Machine-learning estimates, not calculations

ML-predicted r²SCAN+rVV10 gives HfW2(110) [Fd-3m] on top of V3Ge(110) [Pm-3n] a work of separation per unit area of 5.92 J m-2. ML-predicted r²SCAN+rVV10 predicts that Al(111) [Fm-3m] on top of PrH2(111) [Fm-3m] has a work of separation per unit area of 1.36 J m-2.